{"compound": "a-Ge33Sb8S59 (at.%)", "method": "an ML model of a learned potential", "density [g/cm³]": 3.28}
{"compound": "a-Ga37Ge29Si8As9S17 (at.%)", "method": "an ML model of a learned potential", "density [g/cm³]": 4.42}
{"compound": "a-Ge9Si71As20 (at.%)", "method": "an ML model of a learned potential", "density [g/cm³]": 3.95}
{"compound": "a-Si0.57Al0.26Y0.17O1.63N0.1", "method": "an ML model of a learned potential", "density [g/cm³]": 2.94}
{"compound": "a-Si0.67Y0.23Sc0.1ON0.56", "method": "an ML model of a learned potential", "density [g/cm³]": 3.43}
{"compound": "a-Ga9As32Se48S11 (at.%)", "method": "an ML model of a learned potential", "density [g/cm³]": 4.18}
{"compound": "a-Si0.51Ta0.26Sc0.23O1.39N0.42", "method": "an ML model of a learned potential", "density [g/cm³]": 4.35}
{"compound": "a-(Ta2O5)0.34(SiO2)0.639(Al2O3)0.02", "method": "an ML model of a learned potential", "density [g/cm³]": 4.52}
{"compound": "amorphous Ge28Ga15S51Te6", "method": "an ML model of a learned potential", "density [g/cm³]": 3.60}
{"compound": "a-Ta0.57Si0.43O1.44N0.56", "method": "an ML model of a learned potential", "density [g/cm³]": 5.47}
{"compound": "amorphous Ge25Si23Se23Te29", "method": "an ML model of a learned potential", "density [g/cm³]": 4.28}
{"compound": "a-Al0.54Si0.35Y0.11O1.39N0.19", "method": "an ML model of a learned potential", "density [g/cm³]": 3.04}
{"compound": "amorphous As18Si7S61Te14", "method": "an ML model of a learned potential", "density [g/cm³]": 3.02}
{"compound": "a-TeO2–TiO2 (85 mol% TeO2, 15 mol% TiO2)", "method": "an ML model of a learned potential", "density [g/cm³]": 4.64}
{"compound": "a-As12Sb33Te55 (at.%)", "method": "an ML model of a learned potential", "density [g/cm³]": 5.94}
{"compound": "a-Ge20As19Te33Se28 (at.%)", "method": "an ML model of a learned potential", "density [g/cm³]": 4.74}
{"compound": "a-(GeO2)0.684(Ta2O5)0.316", "method": "an ML model of a learned potential", "density [g/cm³]": 4.96}
{"compound": "a-Ge46Si10As6Se38 (at.%)", "method": "an ML model of a learned potential", "density [g/cm³]": 4.42}
{"compound": "a-SiO2–Sc2O3 (91.9 mol% SiO2, 8.1 mol% Sc2O3)", "method": "an ML model of a learned potential", "density [g/cm³]": 2.33}
{"compound": "a-(SiO2)0.75(MgO)0.25", "method": "an ML model of a learned potential", "density [g/cm³]": 2.34}
{"compound": "a-(Al2O3)0.423(MgO)0.354(Ta2O5)0.115(SiO2)0.108", "method": "an ML model of a learned potential", "density [g/cm³]": 3.96}
{"compound": "a-Ti0.7Ge0.3O1.06N0.62", "method": "an ML model of a learned potential", "density [g/cm³]": 4.40}
{"compound": "amorphous As15Ge16Si31S34Se4", "method": "an ML model of a learned potential", "density [g/cm³]": 2.92}
{"compound": "a-(SrO)0.67(SiO2)0.33", "method": "an ML model of a learned potential", "density [g/cm³]": 3.96}
{"compound": "a-(Al2O3)0.4(GeO2)0.519(La2O3)0.081", "method": "an ML model of a learned potential", "density [g/cm³]": 3.70}
{"compound": "amorphous Ge35Se65", "method": "an ML model of a learned potential", "density [g/cm³]": 4.05}
{"compound": "a-Ge26As7Te67 (at.%)", "method": "an ML model of a learned potential", "density [g/cm³]": 5.29}
{"compound": "a-Si0.65Y0.27Ti0.08O0.93N0.62", "method": "an ML model of a learned potential", "density [g/cm³]": 3.54}
{"compound": "amorphous Sc59La25Si11Sr5 oxide", "method": "an ML model of a learned potential", "density [g/cm³]": 4.49}
{"compound": "amorphous Sr₂₃Si₉.₈Sc₅.₁Y₄.₇O₅₇.₄", "method": "an ML model of a learned potential", "density [g/cm³]": 4.07}
{"compound": "amorphous Sb70Y30 oxide", "method": "an ML model of a learned potential", "density [g/cm³]": 4.68}
{"compound": "a-Se73S27 (at.%)", "method": "an ML model of a learned potential", "density [g/cm³]": 3.53}